Surrogate-model predictions for materials that may not exist (not simulated directly)

We ran ML-r2SCAN on scandium zirconium arsenide (Sc3ZrAs4) (Cmmm, no. 65) and found that its orientation-averaged linear expansion coefficient α(300 K) is 9.9 ppm/°C.